WSb2O6 (space group Pmn21), O migration by the interstitial mechanism, charge: 1, path: the easiest by ML-r²SCAN on a learned potential's paths → migration barrier 0.74 eV
Ti2Zn2Cu5Re(10-11) surface (space group P-3m1, #164) by ML-r²SCAN → γ_surf 1.89 J m-2
AgGa2Te4 (space group P-42m, #111) by ML-r²SCAN+rVV10 → enthalpy of formation -0.24 eV per atom
Si21.5Al19O35.7N23.8 glass by ML-r²SCAN+rVV10 (remark: a learned potential made the glass) → energy of formation -2.25 eV per atom
Cs2ThSe3 (space group C2/m, #12) by ML-r²SCAN+rVV10 → r2SCAN-BTE orientationally averaged lattice thermal conductivity at 300 K in the isotopically pure limit 1.09 W/m-K
C11H8O4 (space group P-1, #2) by ML-r²SCAN → εs 4.32
CsLaO2 (space group Pna21, #33), neutral cesium monovacancy, Cs-rich by ML-r²SCAN → formation energy E_f 3.80 eV
Zr2Hf2Al (space group P21/m, #11) by ML-r²SCAN → bulk modulus 104 GPa
WRuO4 (space group C2, #5), neutral oxygen monovacancy, O-rich by ML-r²SCAN → formation energy E_f 4.46 eV
CaPt9Zr2 (space group P4/mmm, #123) by ML-r²SCAN → bulk modulus 206 GPa
Y-Zr-Mg-O glass (cation ratio Y:Zr:Mg = 69:21:10) by ML-r²SCAN with HSE06's shift (remark: a learned potential made the glass; this method failed a lab check) → estimated Tauc gap 5.30 eV
ZnGa4As4S (space group R3m), interstitial Au, in the growth that favours it most by ML-r²SCAN with HSE06 band edges (remark: further charges may be stable) → formation energy for EF in the middle of the band gap 1.88 eV
P2/c MgWO4(010) on Ibam SiS2(010) by ML-r²SCAN+rVV10 with HSE06 band edges → ΔEv (MgWO4 relative to SiS2) -0.82 eV
In3ClO3F2 (space group P41212, #92) by ML-r²SCAN → elastic shear modulus 34.6 GPa
CuPd(110) on Ta-ended TaN(10−12) (tungsten carbide structure) by ML-r²SCAN+rVV10 (remark: this method failed a lab check) → ideal work of separation 4.21 J m-2
amorphous SiO2/HfO2 with an oxide layer of 75% Zr and 25% Ce by ML-r²SCAN (remark: a learned potential made the glass; this method failed a lab check; the HfO2 is largely crystalline) → threshold voltage shift -0.294 V
ZnFe(CO3)2 (space group P-1) by ML-r²SCAN+U → estimated band gap 3.20 eV
Sn-Ga-Mg-Zn-O glass (cation ratio Sn:Ga:Mg:Zn = 63:19:12:6) by ML-r²SCAN+rVV10 (remark: a learned potential made the glass) → elastic modulus (E) 129 GPa
ordered Zr0.5Ti1.5C(0001) surface (space group P-3m1, #164) by ML-r²SCAN → work function 4.45 eV
SiTeO4 (space group R-3m) by ML-PBEsol → estimated band gap 2.98 eV
Ti-Nb-Zr-O glass (cation ratio Ti:Nb:Zr = 63:22:15) by ML-r²SCAN (remark: a learned potential made the glass) → dielectric constant κ (static) 28.8
LaGaO3/Ca0.5Pb0.5Hf0.25Ge0.75O3 on SrTiO3(001) by an ML model of a dielectric-dependent hybrid + SOC (remark: this method failed a lab check) → ΔEc (Ca0.5Pb0.5Hf0.25Ge0.75O3 relative to LaGaO3) -1.15 eV
Ca4SnAs4 (space group P21) by ML-r²SCAN+rVV10 → elastic shear modulus 25.5 GPa
Ca3Bi4 (space group Fdd2, #43), neutral calcium monovacancy, Ca-rich by ML-r²SCAN+rVV10 → formation energy E_f 2.98 eV
SbTeS2 (space group P1, #1) by ML-r²SCANh (remark: without LO-TO splitting) → maximum zone-center phonon frequency (no LO-TO splitting) 360 cm^-1
Al-Si-Mg-Sc-O glass (cation ratio Al:Si:Mg:Sc = 34:29:21:16) by ML-r²SCAN (remark: a learned potential made the glass) → estimated band gap Eg including band-tail states 4.27 eV
Si28.3Y8.8Zr2.8O30.1N30.1 glass by ML-r²SCAN+rVV10 (remark: a learned potential made the glass) → elastic modulus (E) 141 GPa
SiO2 (space group I-42d), P on Si's site, in the growth that favours it most by ML-r²SCAN with HSE06 band edges (remark: further charges may be stable) → formation energy for EF in the middle of the band gap 0.10 eV
trigonal MgCl2(0001)/monoclinic LaVO4(010) by ML-r²SCAN+rVV10 (remark: this method failed a lab check) → ideal work of separation 0.25 J m-2
Y-Si-La-O glass (cation ratio Y:Si:La = 58:36:6) by ML-r²SCAN (remark: a learned potential made the glass) → ΔEf -3.47 eV per atom
α-Pt2Si(101) deposited on cubic MgAl2O4(111), fit 2 by ML-r²SCAN+rVV10 with HSE06 band edges (remark: this method failed a lab check) → φBn 4.20 eV
Mg-Zn-Al-O glass (cation ratio Mg:Zn:Al = 49:40:11) by ML-r²SCAN (remark: a learned potential made the glass) → dielectric constant κ (static) 10.5